Estimates for ideal, clean interfaces

formula, functional, interface separation energy [J/m^2]
trigonal Ta2C (0001) on hexagonal MgB2 (10-11), ML-r2SCAN+rVV10, 4.29
Fm-3m Li2Te(111) on P-3m1 Pd3P2S8(0001), ML-r2SCAN+rVV10, 0.16